Properties predicted by machine learning for known or invented materials (not first-principles results).

When bilayer AlGeTe is calculated with ML-r²SCAN+rVV10 (remark: this method failed a lab check), the interfacial work of separation is 0.24 J m⁻². We ran ML-r²SCAN+rVV10 on bilayer VRuSe4 (remark: this method failed a lab check) and found that its interfacial work of separation is 0.38 J m⁻². We ran ML-r²SCAN+rVV10 on two-layer As2S3 (remark: this method failed a lab check) and found that its interfacial work of separation is 0.26 J m⁻². When two-layer TiLaTe6 is calculated with ML-r²SCAN+rVV10 (remark: this method failed a lab check), the interfacial work of separation is 0.37 J m⁻². We ran ML-r²SCAN+rVV10 on two-layer ThS2 (remark: this method failed a lab check) and found that its interfacial work of separation is 0.35 J m⁻². When two-layer LuTe3 is calculated with ML-r²SCAN+rVV10 (remark: this method failed a lab check), the interfacial work of separation is 0.39 J m⁻². We ran ML-r²SCAN+rVV10 on two-layer VSiTe3 (remark: this method failed a lab check) and found that its interfacial work of separation is 0.29 J m⁻². We ran ML-r²SCAN+rVV10 on two-layer CuTeBr (remark: this method failed a lab check) and found that its interfacial work of separation is 0.32 J m⁻². We ran ML-r²SCAN+rVV10 on two-layer HfTe2 (remark: this method failed a lab check) and found that its interfacial work of separation is 0.31 J m⁻². We ran ML-r²SCAN+rVV10 on two-layer MgCl2 (remark: this method failed a lab check) and found that its interfacial work of separation is 0.17 J m⁻². We ran ML-r²SCAN+rVV10 on two-layer Cr3Te4 (remark: this method failed a lab check) and found that its interfacial work of separation is 0.39 J m⁻². We ran ML-r²SCAN+rVV10 on bilayer CrCu2S4 (remark: this method failed a lab check) and found that its interfacial work of separation is 0.32 J m⁻². We ran ML-r²SCAN+rVV10 on two-layer In2Se (remark: this method failed a lab check) and found that its interfacial work of separation is 0.41 J m⁻². We ran ML-r²SCAN+rVV10 on bilayer NiS2 (remark: this method failed a lab check) and found that its interfacial work of separation is 0.45 J m⁻². When two-layer PbO is calculated with ML-r²SCAN+rVV10 (remark: this method failed a lab check), the interfacial work of separation is 0.35 J m⁻². When two-layer AsNi2Se3 is calculated with ML-r²SCAN+rVV10 (remark: this method failed a lab check), the interfacial work of separation is 0.49 J m⁻². When bilayer HfNBr (group 59) is calculated with ML-r²SCAN+rVV10 (remark: this method failed a lab check), the interfacial work of separation is 0.25 J m⁻². When two-layer ScBr2 is calculated with ML-r²SCAN+rVV10 (remark: this method failed a lab check), the interfacial work of separation is 0.20 J m⁻². We ran ML-r²SCAN+rVV10 on two-layer NbOsTe4 (remark: this method failed a lab check) and found that its interfacial work of separation is 0.37 J m⁻². We ran ML-r²SCAN+rVV10 on bilayer Ti5AlI2 (remark: this method failed a lab check) and found that its interfacial work of separation is 0.37 J m⁻². When bilayer La2GeI2 (group 166) is calculated with ML-r²SCAN+rVV10 (remark: this method failed a lab check), the interfacial work of separation is 0.20 J m⁻². When bilayer TcO3F is calculated with ML-r²SCAN+rVV10 (remark: this method failed a lab check), the interfacial work of separation is 0.28 J m⁻². We ran ML-r²SCAN+rVV10 on two-layer TaPtTe5 (remark: this method failed a lab check) and found that its interfacial work of separation is 0.35 J m⁻². We ran ML-r²SCAN+rVV10 on bilayer Au2Se (remark: this method failed a lab check) and found that its interfacial work of separation is 0.37 J m⁻².